According to ML-r2SCAN+rVV10 with HSE06 band edges, P6/mmm TaB2(0001) on P-3m1 CaCd2P2(10-11), fit 3 (remark: this method failed a lab check) has a Schottky barrier Φ_n of 0.4 eV.

At the ML-r2SCAN+rVV10 with HSE06 band edges level, Fm-3m TaN(100) on F-43m ZnTe(110) (remark: this method failed a lab check) shows a Schottky barrier Φ_n of 1.0 eV.

At the ML-r2SCAN+rVV10 with HSE06 band edges level, rhombohedral KHoS2(10-14) covered by tetragonal Hf2Si(101) (remark: this method failed a lab check; 4f levels left out) shows a Schottky barrier Φ_n of 0.5 eV.

At the ML-r2SCAN+rVV10 with HSE06 band edges level, orthorhombic Ca3SiO(001) covered by bcc V(100) (remark: this method failed a lab check) shows a Schottky barrier Φ_n of 0.6 eV.

At the ML-r2SCAN+rVV10 with HSE06 band edges level, β-ThCl4(101) covered by hexagonal NbSe2(0001) (remark: this method failed a lab check) shows a Schottky barrier Φ_n of 2.6 eV.

According to ML-r2SCAN+rVV10 with HSE06 band edges, rock-salt MgO(100) covered by orthorhombic Ru5Si3(100) (remark: this method failed a lab check) has a Schottky barrier Φ_n of 3.2 eV.

According to ML-r2SCAN+rVV10 with HSE06 band edges, monoclinic ZrO2(110) covered by cubic ZrIr3(100) (remark: this method failed a lab check) has a Schottky barrier Φ_n of 1.5 eV.

At the ML-r2SCAN+rVV10 with HSE06 band edges level, Pm-3m TmTl(110) on Pmc21 AlGaN2(100) [wurtzite (11-20)] (remark: this method failed a lab check; 4f levels left out) shows a Schottky barrier Φ_n of 1.9 eV.

At the ML-r2SCAN+rVV10 with HSE06 band edges level, Fm-3m Pd(111) on F-43m BN(110) (remark: this method failed a lab check) shows a Schottky barrier Φ_n of 3.1 eV.

According to ML-r2SCAN+rVV10 with HSE06 band edges, tetragonal PbTiO3(100) covered by orthorhombic Y4C5(010) (remark: this method failed a lab check) has a Schottky barrier Φ_n of 0.3 eV.

According to ML-r2SCAN+rVV10 with HSE06 band edges, X1-La2SiO5(010) covered by cubic YZn(110) (remark: this method failed a lab check) has a Schottky barrier Φ_n of 1.5 eV.

According to ML-r2SCAN+rVV10 with HSE06 band edges, cubic NaCl(110) covered by CsCl-type ThTe(110) (remark: this method failed a lab check) has a Schottky barrier Φ_n of 1.0 eV.

At the ML-r2SCAN+rVV10 with HSE06 band edges level, Fm-3m ThN(100) on Pcca BiGaO3(001) (remark: this method failed a lab check) shows a Schottky barrier Φ_n of 0.3 eV.

According to ML-r2SCAN+rVV10 with HSE06 band edges, P6/mmm NbB2(11-20) on R-3 CaSnO3(0001) (remark: this method failed a lab check) has a Schottky barrier Φ_n of 0.4 eV.

At the ML-r2SCAN+rVV10 with HSE06 band edges level, cubic LiBr(100) covered by cubic NiAl(111) (remark: this method failed a lab check) shows a Schottky barrier Φ_n of 2.8 eV.

According to ML-r2SCAN+rVV10 with HSE06 band edges, tetragonal AgYTe2(101) covered by cubic TaC(100) (remark: this method failed a lab check) has a Schottky barrier Φ_n of 0.5 eV.